Rough figures, taken from calculations and perturbed at random

{"compound": "monoclinic zirconium dioxide", "space_group": "#14", "system": "defect pair of silicon substituting for zirconium and silicon substituting for zirconium", "method": "approximate hybrid DFT (HSE06)", "remark": "some electrons of Si_Zr–Si_Zr(-2) may be the host's own", "binding energy (positive if they attract) (Si_Zr(-1) + Si_Zr(-1) → Si_Zr–Si_Zr(-2)) [eV]": 0.98}
{"compound": "wurtzite gallium nitride", "system": "defect pair of calcium substituting for gallium and cadmium substituting for gallium", "method": "approximate hybrid DFT (HSE06)", "binding energy (positive if they attract) (Ca_Ga(+1) + Cd_Ga(0) → Ca_Ga–Cd_Ga(+1)) [eV]": -0.16}
{"compound": "rutile germania", "system": "defect pair of arsenic substituting for germanium and an oxygen vacancy", "method": "approximate hybrid DFT (HSE06)", "transition level below conduction band (+3/+1) [eV]": 2.51}
{"compound": "monoclinic HfO2", "space_group": "P21/c", "system": "Nb on Hf's site next to a vacancy of Hf", "method": "approximate hybrid DFT (HSE06)", "remark": "the host may rearrange around Nb_Hf–v_Hf(+1); Nb_Hf–v_Hf can rearrange into a lower defect", "transition level above valence band (+1/-3) [eV]": 2.41}
{"compound": "4H-silicon carbide", "space_group": "#186", "system": "defect pair of antisite silicon on the carbon sublattice and hydrogen in an interstitial position", "method": "approximate hybrid DFT (HSE06)", "binding energy (positive if they attract) (between neutral defects) [eV]": 0.23}
{"compound": "diamond-cubic carbon", "space_group": "#227", "system": "Zr_i migration, neutral", "method": "approximate hybrid DFT (HSE06)", "remark": "r2SCAN's barrier changed by +0.37 eV from the smaller supercell to the larger, so it may not be converged in the cell's size", "migration barrier (in all three dimensions) [eV]": 3.39}
{"compound": "Al2O3", "space_group": "C2/m", "system": "Be migration by the interstitial mechanism, θ-phase, charge +2", "method": "approximate DFT (r2SCAN)", "migration barrier (along [0 1 0]) [eV]": 0.99}
{"compound": "ordered Hf0.5Zr0.5O2", "space_group": "#7", "system": "defect pair of tungsten substituting for hafnium and hydrogen in an interstitial position, alloy in an ordered configuration", "method": "approximate hybrid DFT (HSE06)", "binding energy (positive if they attract) (W_Hf(+1) + H_i(+1) → W_Hf–H_i(+2)) [eV]": 0.17}
{"compound": "zircon (ZrSiO4)", "system": "defect pair of phosphorus substituting for silicon and a silicon vacancy", "method": "approximate hybrid DFT (HSE06)", "remark": "P_Si–v_Si(+1) can rearrange into a lower defect; the host may rearrange around P_Si–v_Si(+1); P_Si–v_Si can rearrange into a lower defect", "transition level above valence band (+1/0) [eV]": 1.94}
{"compound": "hexagonal lanthana", "space_group": "#164", "system": "defect pair of nitrogen substituting for oxygen and nitrogen substituting for oxygen", "method": "approximate hybrid DFT (HSE06)", "remark": "a level of N_O–N_O may be missing", "transition level above valence band (+2/-2) [eV]": 3.13}
{"compound": "α-quartz silica", "space_group": "#154", "system": "defect pair of fluorine substituting for oxygen and sulfur substituting for oxygen", "method": "approximate hybrid DFT (HSE06)", "binding energy (positive if they attract) (F_O(-1) + S_O(0) → F_O–S_O(-1)) [eV]": 0.54}
{"compound": "w-aluminum nitride", "system": "oxygen substituting for nitrogen", "method": "approximate hybrid DFT (HSE06)", "transition level above valence band (+1/-1) [eV]": 5.58}
{"compound": "β-silicon nitride", "space_group": "#176", "system": "defect pair of magnesium substituting for silicon and phosphorus substituting for silicon", "method": "approximate hybrid DFT (HSE06)", "binding energy (positive if they attract) (Mg_Si(-2) + P_Si(+1) → Mg_Si–P_Si(-1)) [eV]": 1.25}
{"compound": "SnO2", "space_group": "P42/mnm", "system": "Mg migration by the interstitial mechanism, rutile, charge +2", "method": "approximate DFT (r2SCAN)", "migration barrier (along [0 0 1]) [eV]": 0.17}
{"compound": "wurtzite ZnO", "space_group": "P63mc", "system": "Ag on Zn's site next to Li on Zn's site", "method": "approximate hybrid DFT (HSE06)", "transition level above valence band (-1/-2) [eV]": 1.9}
{"compound": "InGaZnO4", "space_group": "P2/m", "system": "Li on Zn's site next to interstitial H, an ordered alloy", "method": "approximate hybrid DFT (HSE06)", "transition level above valence band (+1/0) [eV]": 0.19}
{"compound": "fcc gold", "space_group": "#225", "system": "V_Au-mediated Nb_Au diffusion", "method": "approximate DFT (r2SCAN)", "migration barrier (in all three dimensions) [eV]": 0.83}
{"compound": "diamond cubic silicon", "system": "defect pair of substitutional sulfur and substitutional selenium", "method": "approximate hybrid DFT (HSE06)", "binding energy (positive if they attract) (Fermi level at the valence band's top) [eV]": 0.51}
{"compound": "MgO", "space_group": "Fm-3m", "system": "Ag migration by the interstitial mechanism, rock-salt, charge +1", "method": "approximate DFT (r2SCAN)", "migration barrier (in all three dimensions) [eV]": 0.17}
{"compound": "zinc-blende ZnS", "space_group": "#216", "system": "Na_i migration, +1 charge state", "method": "approximate DFT (r2SCAN)", "migration barrier (in all three dimensions) [eV]": 0.73}
{"compound": "hafnium silicate (HfSiO4)", "space_group": "#141", "system": "defect pair of boron substituting for silicon and hydrogen in an interstitial position", "method": "approximate hybrid DFT (HSE06)", "transition level above valence band (+1/0) [eV]": 0.66}
{"compound": "BAs", "space_group": "F-43m", "system": "Hf migration by the vacancy mechanism, zinc-blende, on B's site, paired with a vacancy of B, charge -2", "method": "approximate hybrid DFT (HSE06)", "remark": "In r2SCAN the search met a form with two or more host atoms on other elements' sites, 1.5 eV under the path's top; In r2SCAN, at the lowest form, the triplet lies only +0.37 eV from the closed shell before it relaxes, and it has a path only in the smaller cell", "migration barrier (in all three dimensions) [eV]": 3.38}
{"compound": "zinc-blende InP", "space_group": "F-43m", "system": "N on P's site next to P on In's site", "method": "approximate hybrid DFT (HSE06)", "binding energy (positive if they attract) (Fermi level at the conduction band's bottom) [eV]": 0.39}
{"compound": "cubic scandia", "system": "defect pair of an oxygen vacancy and an oxygen vacancy", "method": "approximate hybrid DFT (HSE06)", "remark": "at or just beyond a band edge in HSE06", "transition level above valence band (-1/-2) [eV]": 5.89}